| compound | space group | method | estimated E_gap with SO coupling [eV] |
|---|---|---|---|
| Hf3Al3Fe4Ni2 | No. 123 | ML-r²SCAN | 0.0 |